* KPO3 (space group P21/c), interstitial Pd atom, under the most favorable growth conditions for the defect: ML-r2SCAN with HSE06 band edges (remark: further charges may be stable) formation energy with Fermi level in mid gap 2.50 eV
* InAs/In0.3125Al0.5625Ga0.125Sb, strained to In0.1875Al0.8125Sb (001): ML-HSE06 + SOC (remark: this method failed a lab check) hole barrier from the first layer into the second -0.26 eV
* Li4TeO5 (space group P-1): ML-r2SCAN meta-GGA electronic permittivity by r2SCAN 3.20
* CsK2Li4B7O14 (space group P-1): ML-r2SCAN meta-GGA mean electron effective mass 0.62 electron masses
* Rb3Ru2Cl9 (space group P63/mmc): ML-r2SCAN+rVV10 shear modulus 10.1 GPa
* LaNi2(110) [Fd-3m] on a ZnGeP2(110) [I-42d] substrate: ML-r2SCAN+rVV10 (remark: this method failed a lab check) work of separation 2.56 J/m²
* PtPd3Bi5Ba4 (space group P21/m), (110) surface plane: ML-r2SCAN meta-GGA work function 3.32 eV
* FeTlZr2Li4O9 (space group P-1): ML-HSE06, on the structure from r2SCAN+U electronic permittivity 4.18